Compound & Method & Gibbs free energy of grain boundary segregation [eV] \\
\hline
Sc solute in hcp Co at 550 K & ML-r2SCAN meta-GGA & -0.72 \\
Y-doped Ta at 900 K & ML-r2SCAN meta-GGA & -0.92 \\
Zn in Ni at 500 K & ML-r2SCAN meta-GGA & -0.18 \\
Au-doped Ni at 850 K & ML-r2SCAN meta-GGA & -0.59 \\
Sc solute in hcp Co at 400 K & ML-r2SCAN meta-GGA & -0.76 \\
Pd-doped Au at 800 K & ML-r2SCAN meta-GGA & -0.06 \\
Pt-doped W at 600 K & ML-r2SCAN meta-GGA & -1.75 \\
K in Ni at 650 K & ML-r2SCAN meta-GGA & -2.00 \\
O-doped Co at 550 K & ML-r2SCAN meta-GGA & -1.04 \\
Br-doped Al at 500 K & ML-r2SCAN meta-GGA & -1.64 \\
Rh in Al at 500 K & ML-r2SCAN meta-GGA & -0.51 \\
I-doped Mo at 750 K & ML-r2SCAN meta-GGA & -1.71 \\
W-doped Ta at 550 K & ML-r2SCAN meta-GGA & -0.14 \\
Ir-doped Ti at 900 K & ML-r2SCAN meta-GGA & -0.52 \\
La in Ir at 550 K & ML-r2SCAN meta-GGA & -2.20 \\
Na-doped Au at 700 K & ML-r2SCAN meta-GGA & -0.23 \\
Se in Ta at 800 K & ML-r2SCAN meta-GGA & -1.66 \\
Rh-doped Al at 400 K & ML-r2SCAN meta-GGA & -0.52 \\
As-doped Mo at 600 K & ML-r2SCAN meta-GGA & -1.23 \\
Sc-doped Rh at 500 K & ML-r2SCAN meta-GGA & -0.49 \\
Se-doped Ag at 500 K & ML-r2SCAN meta-GGA & -0.34 \\
I-doped Cu at 850 K & ML-r2SCAN meta-GGA & -1.26 \\
Tc-doped Mo at 700 K & ML-r2SCAN meta-GGA & -0.36 \\
Al in Mo at 400 K & ML-r2SCAN meta-GGA & -0.26 \\